Rough figures, taken from calculations and perturbed at random

Compound & Space group & Case & Method & Remark & Result \\
\hline
zinc-blende CdTe & - & +3 state of B_i & approximate HSE06 & - & hopping barrier for long-range diffusion (in all three dimensions) 1.08 eV \\
wurtzite BeO & - & F interstitial in the -1 charge state & approximate r2SCAN & - & energy barrier for diffusion (excluding formation) (within the (0 0 1) plane) 0.85 eV \\
Al2O3 & R-3c & interstitial Au atoms with charge -1, corundum & approximate r2SCAN & In r2SCAN a form with the displaced host atom further from the guest, or the host further rearranged, lies up to 0.1 eV below the lowest compact form & rate-limiting migration barrier (in all three dimensions) 1.38 eV \\
BAs & F-43m & migration of interstitial C, zinc-blende, charge -2 & approximate HSE06 & - & migration barrier (at least along [0 0 1]) 1.32 eV \\
SiC & P63mc & Te migration by the vacancy mechanism, 4H, on Si's site, paired with a vacancy of Si, charge +1, unpaired electrons: 1 & approximate r2SCAN & - & migration barrier (within the (0 0 1) plane) 5.53 eV \\